Formula; Symmetry; Functional; Result
C10H16ClNO; P21; ML-r2SCAN+rVV10; energy of formation -0.2 eV/atom
InTi₆; R3̄, rhombohedral; ML-r2SCAN; energy of formation -0.1 eV/atom
NbZrO₄; P1̄, triclinic; ML-r2SCAN; mean electron mass 2.0 m_e
BiHfMg; P4/nmm, tetragonal; ML-r2SCAN; shear modulus 34 GPa